Estimated by a model fitted to DFT

When Cmcm Pd3Te2(010) on I41/amd ScVO4(100) is calculated with ML-r²SCAN+rVV10 (remark: this method failed a lab check: work of separation), the separation work is 0.6 J/m^2.

We ran ML-r²SCAN+rVV10 on Cmcm Hf3AlN(010) on P41212 SiO2(101) (remark: this method failed a lab check: work of separation) and found that its separation work is 2.8 J/m^2.

We ran ML-r²SCAN+rVV10 on the Pt(001)/LiCl(110) interface (remark: this method failed a lab check: a work of adhesion's change between two substrates) and found that its ideal work of separation (W_sep) is 0.71 J/m^2.

When P-31c Ti6O(10-10) on P4/mmm FePd(101) is calculated with ML-r²SCAN+rVV10, the separation work is 4.06 J/m^2.

When P63/mmc ScAl3C3(0001) on P63/mmc CaIn2P2(0001) is calculated with ML-r²SCAN+rVV10, the separation work is 1.44 J/m^2.

We ran ML-r²SCAN+rVV10 on Fd-3m Co3O4(110) on F-43m AlAs(110) and found that its separation work is 1.95 J/m^2.

We ran ML-r²SCAN+rVV10 on P-3m1 PtTe2(0001) on P4/nmm PbClF(001) (remark: this method failed a lab check: work of separation) and found that its separation work is 0.23 J/m^2.

When P63/mmc Zr2InN(0001) on Cmce Ga(111) is calculated with ML-r²SCAN+rVV10, the separation work is 3.5 J/m^2.

We ran ML-r²SCAN+rVV10 on Im-3m Ta(100) on F-43m BeS(100) (remark: this method failed a lab check: work of separation) and found that its separation work is 3.1 J/m^2.

When P63mc MoN(10-10) on Pbca ZnSb(100) is calculated with ML-r²SCAN+rVV10 (remark: this method failed a lab check: work of separation), the separation work is 1.46 J/m^2.

When I4/mmm K2MgH4(001) on P4/nmm LaCuOS(001) is calculated with ML-r²SCAN+rVV10, the separation work is 1.5 J/m^2.

We ran ML-r²SCAN+rVV10 on Cmcm Nb2B3(010) on Im-3m Na(110) and found that its separation work is 1.32 J/m^2.

We ran ML-r²SCAN+rVV10 on Pm-3m TmMg(110) on Pm-3n Nb3Te(110) and found that its separation work is 3.13 J/m^2.

When Pm-3m TmIn3(111) on I-42d ZnGeAs2(101) is calculated with ML-r²SCAN+rVV10 (remark: this method failed a lab check: work of separation), the separation work is 1.13 J/m^2.

When Fd-3m TiW(100) [bcc (100)] on Pm-3m FeNi3(110) is calculated with ML-r²SCAN+rVV10, the separation work is 4.74 J/m^2.

When Fm-3m Au(110) on P6/mmm HfB2(11-20) is calculated with ML-r²SCAN+rVV10, the separation work is 3.11 J/m^2.

We ran ML-r²SCAN+rVV10 on P-4m2 InGaAs2(001) [zincblende (100)] on P4/nmm LaSF(001) and found that its separation work is 0.93 J/m^2.

When Pm-3m ScRh3(111) on I4/mcm CuAl2(211) is calculated with ML-r²SCAN+rVV10, the separation work is 4.14 J/m^2.

We ran ML-r²SCAN+rVV10 on I4/mcm Co2B(101) on P42/mnm MoO2(001) and found that its separation work is 2.18 J/m^2.

We ran ML-r²SCAN+rVV10 on Pm-3m TmIn3(111) on Pnma NiGe(011) and found that its separation work is 2 J/m^2.

When Fm-3m Ir2P(111) on Pm-3n Mo3Ga(111) is calculated with ML-r²SCAN+rVV10, the separation work is 5.12 J/m^2.

When P63/mmc Ti2GaN(0001) on P21/c Ca3WO6(010) is calculated with ML-r²SCAN+rVV10 (remark: this method failed a lab check: work of separation), the separation work is 2.75 J/m^2.

When P63/mmc Ti3Al(10-10) on F-43m NiMnSb(111) is calculated with ML-r²SCAN+rVV10, the separation work is 3.61 J/m^2.

When Fm-3m NdS(100) on R-3m RbSmS2(11-20) is calculated with ML-r²SCAN+rVV10 (remark: this method failed a lab check: work of separation), the separation work is 0.85 J/m^2.